Q: What does ML-HSE06 + spin-orbit coupling give for In0.5625Al0.4375P/Al0.25Ga0.75As0.25P0.75 on GaAs(110) (remark: this method failed a lab check)?
A: The electron barrier from the first layer into the second is 0.08 eV.

Task: estimate the ML-r2SCAN+rVV10 with HSE06 band edges result for CuPd (110)/Mg2SiO4 (100) (olivine type).
Answer: electron barrier 3.84 eV

Q: What does ML-DFT-r2SCAN give for Pd3P in contact with ZnTe (110)?
A: The interface energy is 0.72 J/m².

Q: What does ML-DFT-r2SCAN give for Fe71La17Nb12 glass (at.%) (remark: a learned potential made the glass)?
A: The density is 7.27 g/cm³.

Q: What does ML-DFT-r2SCAN give for the (101) face of orthorhombic CuMnRhS4 in Imma, No. 74?
A: The work function is 5.11 eV.

Task: estimate the ML-r2SCAN+rVV10 result for Si0.56B0.32Al0.12O1.38N0.26 glass (remark: a learned potential made the glass).
Answer: density 2.25 g/cm³

Task: estimate the ML-DFT-r2SCAN result for MoRh3 on In2AsP(001).
Answer: interface energy 0.33 J/m²

Q: What does ML-RPBE give for the (210) face of cubic CaIn4Rh2Sr in Pm-3m, No. 221?
A: The adsorption energy of H by RPBE is -0.28 eV.

Q: What does ML-G0W0 with spin-orbit coupling give for trigonal Na4O9Re2 in P-3c1, No. 165?
A: The predicted band gap is 4.85 eV.

Q: What does ML-r2SCAN+rVV10 give for orthorhombic KP5 in Pmc2_1, No. 26?
A: The mean electron effective mass is 0.84 m_e.

Task: estimate the ML-r2SCAN+rVV10 on a learned potential's paths result for Vac_Br migration in tetragonal BrEuO in P4/nmm, No. 129 (path: the easiest).
Answer: migration barrier 0.64 eV

Q: What does ML-DFT-r2SCAN give for monoclinic Au2Ga3La in C2/m, No. 12?
A: The formation energy is -0.61 eV/atom.

Q: What does an ML model of a dielectric-dependent hybrid + spin-orbit coupling give for the SrTiO3–NaSb0.75Ta0.25O3 heterointerface (substrate: YScO3(001)) (remark: this method failed a lab check)?
A: The electron barrier from the first layer into the second is -0.38 eV.

Task: estimate the ML-r2SCAN+rVV10 result for orthorhombic As4Ni4Ti3 in Immm, No. 71.
Answer: predicted band gap 0.00 eV

Q: What does ML-r2SCAN+rVV10 with HSE06 band edges give for rhombohedral CsGeI3 (11-20) contacted by cubic Co2MnSi (110) (remark: this method failed a lab check)?
A: The electron barrier is 0.78 eV.

Q: What does ML-DFT-r2SCAN give for tetragonal ordered Zn0.0625Mg0.9375O in P-4m2, No. 115 (temperature: 300)?
A: The mean lattice thermal conductivity with one isotope of each element at 300 K by the Boltzmann equation in r2SCAN is 38 W/(m K).

Task: estimate the ML-DFT-r2SCAN result for orthorhombic C8HfNb4Ti2Y in Cmm2, No. 35.
Answer: shear modulus 184 GPa

Q: What does ML-DFT-r2SCAN give for Na9Li6PdF18 in P1?
A: The predicted band gap is 1.28 eV.

Task: estimate the ML-r2SCAN+rVV10 result for amorphous As73Ge27 oxide (remark: a learned potential made the glass).
Answer: density 4.01 g/cm³

Task: estimate the ML-r2SCAN+rVV10 with HSE06 band edges result for 1L-PdSe2/Pd (110) (remark: this method failed a lab check).
Answer: electron barrier 1.05 eV

Task: estimate the ML model of a learned potential result for Si6Sb15Te27Se52 glass (at.%).
Answer: density 4.85 g/cm³

Q: What does ML-r2SCAN+rVV10 give for La2YSb3 in Immm?
A: The plasma frequency is 1.35 eV.

Q: What does ML-r2SCAN, from the Fermi surface give for CoNiZn4 in Cmmm?
A: The mean plasma frequency is 4.38 eV.

Q: What does ML-HSE06 + spin-orbit coupling give for Al0.8125Ga0.1875As/In0.0625Ga0.9375As on GaAs(001) (remark: this method failed a lab check)?
A: The hole barrier from the first layer into the second is -0.50 eV.